monoclinic CuZnScSe3 (#11)
functional: ML-r²SCAN shifted to the HSE06 gap
Δn(λ → ∞): 0.16

Ag8In2Al (Immm)
functional: ML-DFT (r2SCAN)
ε″ (interband, 5 eV): 3.3

PbHfPa2O8 (R3m)
functional: ML-DFT (r2SCAN)
m_e* in the ab plane: 6 m₀

monoclinic ScTa5CuPb4O19 (#13)
functional: ML-r²SCAN+SOC
SOC-induced valence-band spin splitting: 0.0 meV

tetragonal YAgGa2 (#129)
functional: ML-r²SCAN+rVV10
lightness in the CIE L*a*b* color space: 82

RaVO3 (P63/mmc)
functional: ML-DFT (r2SCAN)
electrical resistivity times electron mean free path (ρ·λ) for transport along the best axis: 34 ×10⁻¹⁶ Ω m²

monoclinic Sr2LaSbO6 (#14)
functional: ML-DFT (r2SCAN)
dE_g/dP: 42 meV/GPa

orthorhombic Mn2O3 (#63)
functional: ML-r²SCAN and r²SCAN+rVV10
ε_0 − ε_∞: 13